A machine-learned model estimated all of the following values to approximate the stated functional; they are not calculations or measurements. Some random noise has been added.

Estimated relaxed interfacial work of separation for Na(110) on ZrO2(111) (baddeleyite structure) with Zr at 11.1 atoms per nm² trapped beneath the film (remark: not checked against measurements) (surrogate r2SCAN): about 0.99 J/m2.
Entry for zircon-type HfSiO4(101) coated with Cu(001), with S at a coverage of 0.33 ML at the boundary (remark: not checked against measurements): surrogate r2SCAN work of separation = about 0.42 J/m2.
For reference, the surrogate r2SCAN relaxed separation work for Ta2C(0001) (anti-CdI2 structure) coated with Ir(111), with S at an areal density of 1.7 nm^-2 at the boundary (remark: not checked against measurements) is 4.3 J/m2.
If you need the separation energy per unit area (after relaxation, impurity kept on the side that minimizes the energy) for the Ir(111)/ZnGa2O4(001) (spinel structure) stack with N impurities at 6.5e14 cm⁻² between the layers (remark: this method failed a lab check: a work of adhesion's change between two substrates), surrogate r2SCAN+rVV10 gives 0.7 J/m².
With surrogate r2SCAN, the relaxed separation work (lower of the values for leaving the impurity on the film or on the substrate) for Rh(111) on rutile-type IrO2(110) with H at a coverage of 0.40 ML trapped beneath the film (remark: not checked against measurements) is 1.0 J/m2.
Property: work of separation; system: Pt(111) on Al2SiO5(001) (andalusite structure) with F at a coverage of 0.82 ML trapped beneath the film (remark: this method failed a lab check: a work of adhesion's change between two substrates); surrogate r2SCAN+rVV10 value: 1.3 J/m2.
The surrogate r2SCAN relaxed work of separation (impurity left on the energetically preferred surface) for an interface holding 3.1 atoms of S per square nanometre between Sn(100) and W2C(111) (ζ-Fe2N structure) (remark: not checked against measurements) is about 0.95 J/m2.
The short answer is that the surrogate r2SCAN relaxed work of separation for La(111) on Ti2N(101) (anti-rutile structure) with 6.2e14 F atoms per square centimetre where the two meet (remark: not checked against measurements) is 1.6 J/m².
What does surrogate r2SCAN give for the work of separation (relaxed, with the impurity staying on whichever surface gives the lower energy) of Ir(111) deposited over O at a coverage of 3/4 ML on Ru-ended RuSi(111) (caesium chloride structure) (remark: not checked against measurements)? 0.9 J/m2.
With surrogate r2SCAN, the work of separation for the Ag(001)/Ti2N(101) (anti-rutile structure) boundary decorated with C at a dose of 6.4e14 cm^-2 (remark: not checked against measurements) is 1.4 J/m².
The work of adhesion (energy per area to part the interface into relaxed surfaces, leaving the impurity where the energy is lower) that surrogate r2SCAN+rVV10 assigns to Tl(0001) on LiTaO3(10-10) (lithium niobate structure) with 9.9 F atoms per square nanometre trapped beneath the film (remark: this method failed a lab check: a work of adhesion's change between two substrates) is 1.0 J/m².
